Estimated by a model fitted to DFT

## trigonal Er2O2Se (0001) with an α-Ti2Se (010) overlayer
surrogate r2SCAN+rVV10 results
remark: this method failed a lab check: work of separation
separation work: 1.86 J m-2

## trigonal SrZn2P2 (10-11) with a 4H SiC (10-10) overlayer
surrogate r2SCAN+rVV10 results
separation work: 1.29 J m-2

## rhombohedral B6P (10-11) with a rhombohedral PdCoO2 (01-12) overlayer
surrogate r2SCAN+rVV10 results
remark: this method failed a lab check: work of separation
separation work: 2.8 J m-2

## P-3m1 ZrTe2(0001) on Fm-3m Pt(110)
surrogate r2SCAN+rVV10 results
separation work: 1.64 J m-2

## monoclinic LaTaO4 (100) with a bcc W (110) overlayer
surrogate r2SCAN+rVV10 results
remark: this method failed a lab check: work of separation
separation work: 1.35 J m-2

## P42/mnm MoO2(101) on Fd-3m SrPd2(111)
surrogate r2SCAN+rVV10 results
separation work: 2.49 J m-2

## tetragonal BaMoO4 (101) with a rhombohedral MgCN2 (11-20) overlayer
surrogate r2SCAN+rVV10 results
separation work: 0.81 J m-2

## orthorhombic Sr2Nb2O7 (010) with an orthorhombic LaScO3 (001) overlayer
surrogate r2SCAN+rVV10 results
separation work: 1.23 J m-2